ML-r2SCAN+rVV10 predicts that monoclinic Y₄As₂Se₃ (No. 9) has a static dielectric constant ε_0 of 21.
ML-r²SCAN gives tetragonal CsYDy₃Ru₃Zr (No. 119) (remark: 4f levels left out) a predicted energy band gap of 0.0 eV.
ML-r²SCAN gives tetragonal K₂CaSnF₈ (No. 119) an effective mass of holes of 10 m_0.
ML-r²SCAN gives a (100) slab of cubic Nb₃Sb₂Rh (No. 213) an E_surf of 1.7 J/m2.
ML-r²SCAN gives crystalline Zr₃Nb on top of a-SiO₂ (remark: a learned potential made the glass; this method failed a lab check) an EWF of 3.7 eV.
ML-r2SCAN+rVV10 with HSE06 band edges predicts that hexagonal TaSi₂(0001)/cubic In₂O₃(100) (remark: this method failed a lab check) has an n-type SBH of -0.3 eV.
ML-r²SCAN predicts that a (101) slab of tetragonal zinc phosphide (No. 137) has a r²SCAN adsorption energy of H of 0.3 eV.
ML-r²SCAN gives Ge4Pd3 (R-3m) a plasma frequency of 6.1 eV.
ML-DD-RSH-CAM predicts that Yb incorporated on the La sublattice (YbLa) in tetragonal La₂Ag₂O₂TeSe (No. 99) (remark: further charges may be stable) has a (+1/0) donor level above the valence band of 0.1 eV.
ML-r²SCAN predicts that a (0001) slab of hexagonal Sc₁₀Ge₃Bi₃ (No. 189) has an E_surf of 1.0 J/m2.
ML-r2SCAN+U+rVV10 and HSE06 gives monoclinic Ti(H₂PO₄)₂·2H₂O (No. 14) a static dielectric constant ε_0 of 6.4.
ML-r²SCAN gives a dilute Al solute in fcc indium an enthalpy of dissolution of the solute from its elemental form of 0.5 eV.